(Ca,Sn)Ox-inserted amorphous SiO2/HfO2 (inserted cations: 75% Ca, 25% Sn) | ML-r2SCAN (remark: a learned potential made the glass; this method failed a lab check; the HfO2 is largely crystalline) | ΔVT -0.691 V
(W,Ge)Ox-inserted amorphous SiO2/HfO2 (inserted cations: 75% W, 25% Ge) | ML-r2SCAN (remark: a learned potential made the glass; this method failed a lab check; the HfO2 is largely crystalline) | ΔVT -0.193 V
(Th,Ta)Ox-inserted amorphous SiO2/HfO2 (inserted cations: 75% Th, 25% Ta) | ML-r2SCAN (remark: a learned potential made the glass; this method failed a lab check; the HfO2 is largely crystalline) | ΔVT -0.331 V
amorphous SiO2/HfO2 with an oxide layer of 50% Ba and 50% Yb | ML-r2SCAN (remark: a learned potential made the glass; this method failed a lab check; the HfO2 is largely crystalline) | ΔVT -0.917 V
(In,Ag)Ox-inserted amorphous SiO2/HfO2 (inserted cations: 75% In, 25% Ag) | ML-r2SCAN (remark: a learned potential made the glass; this method failed a lab check; the HfO2 is largely crystalline) | ΔVT -0.479 V
amorphous SiO2/HfO2 with an oxide layer of 50% Sr and 50% Zr | ML-r2SCAN (remark: a learned potential made the glass; this method failed a lab check; the HfO2 is largely crystalline) | ΔVT -0.695 V
(W,Na)Ox-inserted amorphous SiO2/HfO2 (inserted cations: 75% W, 25% Na) | ML-r2SCAN (remark: a learned potential made the glass; this method failed a lab check; the HfO2 is largely crystalline) | ΔVT -0.670 V
(Po,Ta)Ox-inserted amorphous SiO2/HfO2 (inserted cations: 75% Po, 25% Ta) | ML-r2SCAN (remark: a learned potential made the glass; this method failed a lab check; the HfO2 is largely crystalline) | ΔVT -0.865 V
(Mo,Po)Ox-inserted amorphous SiO2/HfO2 (inserted cations: 75% Mo, 25% Po) | ML-r2SCAN (remark: a learned potential made the glass; this method failed a lab check; the HfO2 is largely crystalline) | ΔVT -0.629 V
amorphous SiO2/HfO2 with an oxide layer of 75% W and 25% Sr | ML-r2SCAN (remark: a learned potential made the glass; this method failed a lab check; the HfO2 is largely crystalline) | ΔVT -0.499 V
(B,Ba)Ox-inserted amorphous SiO2/HfO2 (inserted cations: 50% B, 50% Ba) | ML-r2SCAN (remark: a learned potential made the glass; this method failed a lab check; the HfO2 is largely crystalline) | ΔVT -0.969 V
(Sn,Pr)Ox-inserted amorphous SiO2/HfO2 (inserted cations: 75% Sn, 25% Pr) | ML-r2SCAN (remark: a learned potential made the glass; this method failed a lab check; the HfO2 is largely crystalline) | ΔVT -0.182 V
(Ga,Eu)Ox-inserted amorphous SiO2/HfO2 (inserted cations: 75% Ga, 25% Eu) | ML-r2SCAN (remark: a learned potential made the glass; this method failed a lab check; the HfO2 is largely crystalline) | ΔVT -0.046 V
(La,W)Ox-inserted amorphous SiO2/HfO2 (inserted cations: 75% La, 25% W) | ML-r2SCAN (remark: a learned potential made the glass; this method failed a lab check; the HfO2 is largely crystalline) | ΔVT -0.503 V
(Eu,In)Ox-inserted amorphous SiO2/HfO2 (inserted cations: 75% Eu, 25% In) | ML-r2SCAN (remark: a learned potential made the glass; this method failed a lab check; the HfO2 is largely crystalline) | ΔVT -0.361 V
amorphous SiO2/HfO2 with an oxide layer of 75% Ba and 25% Hg | ML-r2SCAN (remark: a learned potential made the glass; this method failed a lab check; the HfO2 is largely crystalline) | ΔVT -1.318 V
amorphous SiO2/HfO2 with an oxide layer of 75% Ho and 25% Ag | ML-r2SCAN (remark: a learned potential made the glass; this method failed a lab check; the HfO2 is largely crystalline) | ΔVT -0.659 V
(W,P)Ox-inserted amorphous SiO2/HfO2 (inserted cations: 75% W, 25% P) | ML-r2SCAN (remark: a learned potential made the glass; this method failed a lab check; the HfO2 is largely crystalline) | ΔVT -0.269 V
a-SiO2/(Sc,La)Ox/a-HfO2 (interlayer with Sc:La = 50:50 and 3.6×10¹⁴ cations cm⁻²) | ML-r2SCAN (remark: a learned potential made the glass; this method failed a lab check; the HfO2 is largely crystalline) | ΔVT -0.414 V
(Ba,Ra)Ox-inserted amorphous SiO2/HfO2 (inserted cations: 50% Ba, 50% Ra) | ML-r2SCAN (remark: a learned potential made the glass; this method failed a lab check; the HfO2 is largely crystalline) | ΔVT -1.271 V
(Sn,In)Ox-inserted amorphous SiO2/HfO2 (inserted cations: 50% Sn, 50% In) | ML-r2SCAN (remark: a learned potential made the glass; this method failed a lab check; the HfO2 is largely crystalline) | ΔVT -0.082 V
amorphous SiO2/HfO2 with an oxide layer of 50% Ge and 50% Mo | ML-r2SCAN (remark: a learned potential made the glass; this method failed a lab check; the HfO2 is largely crystalline) | ΔVT -0.189 V
(Mg,V)Ox-inserted amorphous SiO2/HfO2 (inserted cations: 75% Mg, 25% V) | ML-r2SCAN (remark: a learned potential made the glass; this method failed a lab check; the HfO2 is largely crystalline) | ΔVT -0.272 V
(Y,Na)Ox-inserted amorphous SiO2/HfO2 (inserted cations: 75% Y, 25% Na) | ML-r2SCAN (remark: a learned potential made the glass; this method failed a lab check; the HfO2 is largely crystalline) | ΔVT -0.820 V
(Ho,Ti)Ox-inserted amorphous SiO2/HfO2 (inserted cations: 75% Ho, 25% Ti) | ML-r2SCAN (remark: a learned potential made the glass; this method failed a lab check; the HfO2 is largely crystalline) | ΔVT -0.246 V
amorphous SiO2/HfO2 with an oxide layer of 75% Ba and 25% Ge | ML-r2SCAN (remark: a learned potential made the glass; this method failed a lab check; the HfO2 is largely crystalline) | ΔVT -1.127 V
(Ba,Tc)Ox-inserted amorphous SiO2/HfO2 (inserted cations: 50% Ba, 50% Tc) | ML-r2SCAN (remark: a learned potential made the glass; this method failed a lab check; the HfO2 is largely crystalline) | ΔVT -0.876 V
amorphous SiO2/HfO2 with an oxide layer of 75% Ag and 25% Mg | ML-r2SCAN (remark: a learned potential made the glass; this method failed a lab check; the HfO2 is largely crystalline) | ΔVT -0.859 V
(Lu,Pr)Ox-inserted amorphous SiO2/HfO2 (inserted cations: 75% Lu, 25% Pr) | ML-r2SCAN (remark: a learned potential made the glass; this method failed a lab check; the HfO2 is largely crystalline) | ΔVT -0.337 V
(Nd,Li)Ox-inserted amorphous SiO2/HfO2 (inserted cations: 75% Nd, 25% Li) | ML-r2SCAN (remark: a learned potential made the glass; this method failed a lab check; the HfO2 is largely crystalline) | ΔVT -0.692 V
amorphous SiO2/HfO2 with an oxide layer of Th | ML-r2SCAN (remark: a learned potential made the glass; this method failed a lab check; the HfO2 is largely crystalline) | ΔVT -0.413 V
(B,Ge)Ox-inserted amorphous SiO2/HfO2 (inserted cations: 50% B, 50% Ge) | ML-r2SCAN (remark: a learned potential made the glass; this method failed a lab check; the HfO2 is largely crystalline) | ΔVT -0.146 V